Output of a DFT surrogate for possibly hypothetical materials

Nb0.8Si0.2O2.4/single-layer WS2 gate stack by ML-r2SCAN with hybrid band edges (remark: a learned potential made the glass; this method failed a lab check) → conduction-band offset ΔEc (barrier for electrons) 0.01 eV
In0.6Lu0.4O1.5/4H-SiC gate stack by ML-r2SCAN with hybrid band edges (remark: a learned potential made the glass; this method failed a lab check) → conduction-band offset ΔEc (barrier for electrons) -1.72 eV